{"compound": "ErOF3", "space_group": "P2_12_12_1", "method": "ML-r²SCAN and HSE06", "electronic permittivity": 2.51}
{"compound": "In0.25Ga0.75As0.3125Sb0.6875/AlAs on InAs(001)", "method": "ML-HSE06 + spin-orbit coupling", "remark": "this method failed a lab check", "electron barrier from the first layer into the second [eV]": 0.24}
{"compound": "Si0.96875Ge0.03125–Si0.40625Ge0.59375 heterointerface on a (001) Si0.25Ge0.75 substrate", "method": "ML-HSE06 + spin-orbit coupling", "remark": "this method failed a lab check", "electron barrier from the first layer into the second [eV]": 0.51}
{"compound": "amorphous TeYTaOx (Te:Y:Ta = 42:30:28)", "method": "ML-r²SCAN+rVV10", "remark": "a learned potential made the glass", "Young's modulus [GPa]": 68}
{"compound": "CaZnSi", "space_group": "P4/nmm", "method": "ML-r2SCAN meta-GGA", "resistivity at 300 K [μΩ cm]": 54}
{"compound": "Zr3MoC4", "space_group": "Pm-3m", "method": "ML-r2SCAN meta-GGA", "energy of formation [eV per atom]": -0.69}
{"compound": "K3Pd4Sc3Te14", "space_group": "R3m", "method": "ML-r²SCAN+rVV10", "bulk modulus [GPa]": 34.4}
{"compound": "Mn16As3IrS32", "space_group": "P-4m2", "method": "ML-HSE06 hybrid DFT", "predicted band gap [eV]": 0.06}